ML-r2SCAN gives GeSi₅ in #55 a hole mass of 0.32 m_e.
ML-r2SCAN gives Ni4SeS7 in R-3 an energy of formation of -0.4 eV/atom.
ML-r²SCAN+rVV10 with HSE06 band edges predicts that the LaInO₃(100)/NiAl(110) interface has an electron barrier of 1.2 eV.
ML-r2SCAN predicts that a (111)-oriented YAu₂Al₂ surface in #129 has a work function of 4.1 eV.
ML-r²SCAN with HSE06 band edges predicts that Hf3Rh5 on GaSb(001) (remark: this method failed a lab check) has an electron barrier of 0.4 eV.
ML-r²SCAN+U predicts that a neutral oxygen-site vacancy in Ba₂NiMoO₆ in #225 (O-rich limit) has a defect formation energy of 4.8 eV.
ML-HSE06 + SOC predicts that an In₀.₅₆₂₅Al₀.₁₈₇₅Ga₀.₂₅As/In₀.₈₁₂₅Ga₀.₁₈₇₅As₀.₄₃₇₅P₀.₅₆₂₅ heterostructure, pseudomorphic on AlP₀.₁₈₇₅Sb₀.₈₁₂₅(110) (remark: this method failed a lab check) has an electron barrier from the first layer into the second of 0.0 eV.
ML-r2SCAN predicts that La₃Zn₃Ni₂Pt in #189 has a shear modulus of 24 GPa.
ML-r²SCAN+U gives BeWO₄ in #206 a hole mass of 6 m_e.
ML-r²SCAN with HSE06's shift gives amorphous Ta₂O₅-doped TiO₂ (7 mol% Ta₂O₅) (remark: a learned potential made the glass; this method failed a lab check) a predicted Tauc gap of 4.0 eV.
ML-r2SCAN gives a-Si₀.₆Ti₀.₂₃Sc₀.₁₇O₁.₇₅N₀.₁₁ (remark: a learned potential made the glass) a predicted gap with tail states of 2.8 eV.
ML-r2SCAN gives Mo₂CrNi₉ in #123 a plasma frequency of 2.9 eV.
ML-r²SCAN+rVV10 with HSE06 band edges predicts that P42/mnm GeO2(100) on F-43m InAs(100), fit 3 has a valence offset (film less substrate) of -3.4 eV.
ML-r²SCAN+rVV10 predicts that a (001)-oriented chalcopyrite GaSb₀.₅As₀.₅ surface has a surface energy of 0.9 J/m2.
ML-HSE06 gives Y₂Zr₃GaCl₆F₁₅ in #186 an electronic permittivity of 2.5.
ML-r2SCAN predicts that a dilute Bi solute in fcc Ni has a heat of solution from its element of 1.8 eV.